Learned estimates of DFT results for real and hypothetical materials

Pd21Sn8 in I41/a, (101) surface | ML-r²SCAN+rVV10 | γ_surf 1.7 J/m^2